Neither calculated nor measured, every value below is a machine-learned model's estimate of what the named method would find. Some random noise has been added.

The entry for Cu(111) on anti-CdI2-type Nb2C(01-11) with an amount of S equivalent to 0.50 ML where the two meet (remark: not checked against measurements) records the estimated r2SCAN relaxed interfacial work of separation as about 1.49 J/m².
The estimated r2SCAN+rVV10 functional places the relaxed work of adhesion for an overlayer of Tl(0001) on ζ-Fe2N-type W2C(111) with 3.4e14 Cl atoms per square centimetre at the buried interface (remark: this method has passed no lab check, and failed one on pairs that react) at 1.0 J/m².
Within estimated r2SCAN, the relaxed interfacial work of separation for MgF2(101) (rutile structure) coated with Tl(0001), with a sheet density of 6.9e14 Cr atoms per cm² at the boundary (remark: not checked against measurements) comes to about 0.51 J/m².
We report the estimated r2SCAN+rVV10 relaxed film-substrate work of separation for an overlayer of Cu(111) on Sr-ended SrMoO3(001) (cubic perovskite structure) with H at 3.8 atoms per nm² at the buried interface (remark: this method has passed no lab check, and failed one on pairs that react) as 1.13 J/m2.
With the estimated r2SCAN+rVV10 functional, the work of separation for Cd(0001)/B-ended ScB2(11-21) (aluminium diboride structure) with 0.91 ML of Cl between film and substrate (remark: this method has passed no lab check, and failed one on pairs that react) works out to 1.33 J/m².
The value we adopt for the estimated r2SCAN+rVV10 relaxed work of separation (impurity left on the energetically preferred surface) of the Ir(111)/O-ended PtCoO2(0001) (delafossite structure) interface after the addition of B at an areal density of 10.4 nm^-2 (remark: this method has passed no lab check, and failed one on pairs that react) is about 4.6 J/m2.
For a system consisting of the interface between In(101) and zircon-type HfSiO4(101) containing Cl at an areal density of 10.3 nm^-2 (remark: this method failed a lab check: a work of adhesion's change between two substrates), the estimated r2SCAN+rVV10 relaxed separation work (lower of the values for leaving the impurity on the film or on the substrate) is 1.09 J/m2.
